Machine-learning estimates, not calculations

Compound	Theory	Remark	Work of separation [J/m2]
hexagonal MnSb(10-10)/cubic MgAl<sub>2</sub>O<sub>4</sub>(110) interface	ML-r²SCAN+rVV10	this method failed a lab check: work of separation	1.06
hexagonal TiSe(10-10)/cubic PbSe(100) interface	ML-r²SCAN+rVV10	this method failed a lab check: work of separation	0.44
trigonal Pr<sub>2</sub>O<sub>3</sub>(01-11)/fluorite CaF<sub>2</sub>(111) interface	ML-r²SCAN+rVV10	-	1.08
tetragonal Nb<sub>5</sub>Se<sub>4</sub>(110)/cubic YZn(110) interface	ML-r²SCAN+rVV10	-	1.82
Pm-3m YbPd(110) on P-3m1 Ba3MgNb2O9(11-20)	ML-r²SCAN+rVV10	this method failed a lab check: work of separation	1.43
NaF(110)–Pb(111) interface	ML-r²SCAN+rVV10	this method failed a lab check: a work of adhesion's change between two substrates	0.33
I4/mcm TlInTe2(110) on R-3m CsICl2(01-12)	ML-r²SCAN+rVV10	-	0.26
Im-3m Cr(100) on Pa-3 RuTe2(100)	ML-r²SCAN+rVV10	this method failed a lab check: work of separation	1.93